Estimated by a model fitted to DFT

formula & symmetry & system & method & remark & result \\
\hline
bulk 2H-WSe2 & - & F_Se-Zn_W complex & ML-HSE06 & - & neutral binding energy 2 eV \\
HfSiO4 & I41/amd & nearest-neighbour configuration of In on the Si sublattice and C at a site normally held by Si & ML-estimated HSE06 & shallow levels aren't counted & 0/-1 level relative to the VBM 1.44 eV \\
cubic GaAs & - & Al on Ga's site next to Sc on Ga's site & surrogate HSE06 & - & binding energy associated with Al_Ga(0) + Sc_Ga(0) → Al_Ga–Sc_Ga(0) -0.01 eV \\
hexagonal La2O3 & P-3m1 & Si_O substitution paired with a Cu atom at an interstitial site & ML-HSE06 & - & binding energy (positive if they attract) (Si_O(+4) + Cu_i(+1) → Si_O–Cu_i(+5)) 0.22 eV \\
c-Si & - & interstitial Be next to interstitial Cl & estimated HSE06 & shallow levels aren't counted & +1/0 ionization level above the VBM 1.13 eV \\
2H-MoS2 & P63/mmc & complex of Na in place of one Mo atom and interstitial H & surrogate HSE06 & shallow levels aren't counted & transition level above valence band (-1/-2) 0.63 eV \\
4H-SiC & - & Mg_C substitutional defect next to an extra Li atom between lattice sites & ML-HSE06 & - & binding energy evaluated at the valence band's top -0.05 eV \\
GaSb & F-43m & Ca migration by the interstitial mechanism, zinc-blende, charge +2 & ML-estimated r2SCAN & - & long-range migration barrier 1.29 eV \\
rock-salt MgO & - & Al_Mg-N_i complex & surrogate HSE06 & - & binding energy (positive if they attract) (between neutral defects) 4.23 eV \\
InGaZnO4 & P2/m & first-neighbour pair formed by Fe at an interstitial site and Sc substituting for Ga, an ordered alloy & ML-estimated HSE06 & - & binding energy (positive if they attract) (Sc_Ga(0) + Fe_i(+1) → Sc_Ga–Fe_i(+1)) 0.16 eV \\
alpha-quartz SiO2 & - & Ga occupying one Si site in the first coordination shell of the N interstitial & ML-estimated HSE06 & shallow levels aren't counted & +2/+1 level relative to the VBM 0.28 eV \\
beta-Ga2O3 & C2/m & N_i defect and Zr substituting for Ga on neighbouring sites & ML-predicted HSE06 & shallow levels aren't counted & ε(+1/0) − E_V 2.03 eV \\